# A fitted model's guesses for real and hypothetical materials (not first-principles results)

F6Ga2Mn(010) surface [No. 62] by ML-DFT-r2SCAN => surface formation energy 0.37 J/m^2
In0.4375Al0.5625As0.75Sb0.25/AlAs0.4375Sb0.5625 on InAs(001) by ML-HSE06+SOC (remark: this method failed a lab check) => valence band offset ΔEv (positive if lower in AlAs0.4375Sb0.5625) -0.01 eV